Surrogate-model predictions

We ran ML-predicted r2SCAN+rVV10 on R-3m HgIn(01-12) on P-3m1 HfSe2(0001) (remark: this method failed a lab check: work of separation) and found that its work of separation is 0.44 J m⁻².

When tetragonal YSi<sub>2</sub>(001) on a tetragonal Rb<sub>2</sub>HgO<sub>2</sub>(101) substrate is calculated with ML-predicted r2SCAN+rVV10 (remark: this method failed a lab check: work of separation), the work of separation is 0.61 J m⁻².

We ran ML-predicted r2SCAN+rVV10 on hexagonal Cr<sub>2</sub>AlC(0001) on a cubic InAs(111)A substrate (remark: this method failed a lab check: work of separation) and found that its work of separation is 2.98 J m⁻².

We ran ML-predicted r2SCAN+rVV10 on scheelite-type CaZnF<sub>4</sub>(001) on a ferroelectric orthorhombic ZrO<sub>2</sub>(100) substrate and found that its work of separation is 2.15 J m⁻².

When rhombohedral Ti<sub>2</sub>O<sub>3</sub>(0001) on a cubic KCl(100) substrate is calculated with ML-predicted r2SCAN+rVV10 (remark: this method failed a lab check: work of separation), the work of separation is 0.7 J m⁻².

When I4/mmm In(110) on Fm-3m ThGe(100) is calculated with ML-predicted r2SCAN+rVV10, the work of separation is 1.35 J m⁻².

We ran ML-predicted r2SCAN+rVV10 on Ca(001) on Sr-ended SrMoO3(001) (cubic perovskite structure) (remark: this method has passed no lab check, and failed one on pairs that react) and found that its work of separation is 0.75 J m⁻².

When R-3m RbDyS2(0001) on I4/mmm Bi2O2Se(112) is calculated with ML-predicted r2SCAN+rVV10, the work of separation is 0.42 J m⁻².

We ran ML-predicted r2SCAN+rVV10 on Fm-3m Cu(100) on I41md NbAs(001) and found that its work of separation is 4.13 J m⁻².

When Pt(111) deposited on B-terminated YB<sub>2</sub>(0001) is calculated with ML-predicted r2SCAN+rVV10 (remark: this method has passed no lab check, and failed one on pairs that react), the work of separation is 5 J m⁻².

When Pd(111) on TaN(001) (rock salt structure) is calculated with ML-predicted r2SCAN+rVV10 (remark: this method has passed no lab check, and failed one on pairs that react), the work of separation is 3.83 J m⁻².

When P21/m HfTe3(001) on P-4m2 HgCdTe2(100) [zincblende (110)] is calculated with ML-predicted r2SCAN+rVV10 (remark: this method failed a lab check: work of separation), the work of separation is 0.23 J m⁻².

We ran ML-predicted r2SCAN+rVV10 on body-centered tetragonal In(101) on a tetragonal ZrS(001) substrate and found that its work of separation is 0.66 J m⁻².

We ran ML-predicted r2SCAN+rVV10 on rhombohedral RbLuS<sub>2</sub>(10-14) on a rhombohedral RbLaO<sub>2</sub>(10-14) substrate and found that its work of separation is 0.65 J m⁻².

When Cu(001) deposited on CdF<sub>2</sub>(110) is calculated with ML-predicted r2SCAN+rVV10 (remark: this method failed a lab check: a work of adhesion's change between two substrates), the work of separation is 1.09 J m⁻².

We ran ML-predicted r2SCAN+rVV10 on cubic MgSe<sub>2</sub>(100) on a stannite Cu<sub>2</sub>CdSnTe<sub>4</sub>(001) substrate and found that its work of separation is 0.56 J m⁻².

We ran ML-predicted r2SCAN+rVV10 on fluorite-type PrH<sub>2</sub>(111) on a trigonal MgCl<sub>2</sub>(0001) substrate (remark: this method failed a lab check: work of separation) and found that its work of separation is 0.19 J m⁻².

When CuZn(110) deposited on RuSi(110) is calculated with ML-predicted r2SCAN+rVV10 (remark: this method has passed no lab check, and failed one on pairs that react), the work of separation is 3.05 J m⁻².

We ran ML-predicted r2SCAN+rVV10 on CuZn(110) deposited on HfSi<sub>2</sub>(111) (remark: this method has passed no lab check, and failed one on pairs that react) and found that its work of separation is 2.57 J m⁻².

We ran ML-predicted r2SCAN+rVV10 on hexagonal Ti<sub>3</sub>Se<sub>4</sub>(10-10) on a trigonal La<sub>2</sub>O<sub>3</sub>(0001) substrate (remark: this method failed a lab check: work of separation) and found that its work of separation is 1.33 J m⁻².

When cubic Fe(110) on a trigonal Co<sub>2</sub>AlSi<sub>2</sub>(0001) substrate is calculated with ML-predicted r2SCAN+rVV10, the work of separation is 4.01 J m⁻².

When cubic SiC<sub>2</sub>N<sub>4</sub>(110) on a PbFCl-type BaHBr(001) substrate is calculated with ML-predicted r2SCAN+rVV10, the work of separation is 0.26 J m⁻².

When tetragonal Ir<sub>3</sub>Si(101) on a cubic ScAs(100) substrate is calculated with ML-predicted r2SCAN+rVV10, the work of separation is 2.66 J m⁻².

When Tl(0001) deposited on KMgF<sub>3</sub>(110) is calculated with ML-predicted r2SCAN+rVV10 (remark: this method failed a lab check: a work of adhesion's change between two substrates), the work of separation is 0.35 J m⁻².

We ran ML-predicted r2SCAN+rVV10 on P4/mmm TiAl(101) on P6222 TaGe2(0001) and found that its work of separation is 3.96 J m⁻².

We ran ML-predicted r2SCAN+rVV10 on orthorhombic BaPd(010) on a trigonal SrMg<sub>2</sub>Sb<sub>2</sub>(10-11) substrate (remark: this method failed a lab check: work of separation) and found that its work of separation is 0.8 J m⁻².

We ran ML-predicted r2SCAN+rVV10 on double perovskite Ca<sub>3</sub>WO<sub>6</sub>(10-1) on a tetragonal Pb<sub>2</sub>ZrTiO<sub>6</sub>(100) [perovskite (110)] substrate and found that its work of separation is 2.54 J m⁻².

We ran ML-predicted r2SCAN+rVV10 on Pnma NdGaO3(100) on Pnma GdScO3(100) and found that its work of separation is 3.21 J m⁻².

When Pt(001) deposited on Ti-terminated Ti<sub>2</sub>AlC(0001) is calculated with ML-predicted r2SCAN+rVV10 (remark: this method has passed no lab check, and failed one on pairs that react), the work of separation is 6.88 J m⁻².

When Fd-3m LuRh2(110) on P6/mmm LaGa2(0001) is calculated with ML-predicted r2SCAN+rVV10, the work of separation is 3.67 J m⁻².

When P4/mmm MnPt(001) on Pnma LaAsTe(001) is calculated with ML-predicted r2SCAN+rVV10 (remark: this method failed a lab check: work of separation), the work of separation is 2.04 J m⁻².

We ran ML-predicted r2SCAN+rVV10 on cubic Pd<sub>3</sub>Sn(100) on a cubic ZrN(100) substrate and found that its work of separation is 2.86 J m⁻².